# Surrogate-model predictions for possibly hypothetical materials (not first-principles results)

When Ni2In on AlGaN2(0001) is calculated with ML-r2SCAN with HSE06 band edges (remark: this method failed a lab check), the electron barrier height is 1.49 eV.
We ran ML-r2SCAN on a (121)-oriented surface of Mg2SiSe4 (space group Pnma) (from the bulk band edges) and found that its valence band maximum below the vacuum level is 6.36 eV.
When the a-SiO2/a-HfO2 interface with Lu–Y oxide interlayer (cation ratio 50:50) is calculated with ML-r2SCAN (remark: a learned potential made the glass; this method failed a lab check; the HfO2 is largely crystalline), the change in threshold voltage is -0.312 V.
We ran ML-r2SCAN on a (310)-oriented surface of Ta4NbC4 (space group I4/m) and found that its E_vac − E_F is 3.67 eV.
We ran ML-r2SCAN with HSE06 band edges on a Lu5Si3 contact to 3C-SiC(001) (remark: this method failed a lab check) and found that its electron barrier height is 0.34 eV.
When amorphous Si-Ta-B-O-N (cation ratio Si:Ta:B = 82:11:7, N/(N+O) = 0.46) is calculated with ML-r2SCAN+rVV10 (remark: a learned potential made the glass), the formation energy E_f is -1.98 eV/atom.
We ran ML-HSE06 on amorphous Ga–As–Se (23 at.% Ga, 19 at.% As and 58 at.% Se) (remark: a learned potential made the glass) and found that its predicted energy gap excluding band tails is 2.21 eV.
We ran an ML model of the bands' velocities (r2SCAN, with PBEsol's spin-orbit correction) on V2RuS4 (space group R-3m) and found that its plasma energy ħω_p (r2SCAN) is 2.25 eV.